PbZrO3/LaYO3 heterojunction, strained to KNbO3 (001) / an ML model of a dielectric-dependent hybrid + SOC (remark: this method failed a lab check) / conduction-band edge of LaYO3 above that of PbZrO3 3.1 eV
ZnSr2O3 [C2/c], neutral vacancy on the Zn sublattice, Zn-rich conditions / ML-r²SCAN / energy of formation 5.2 eV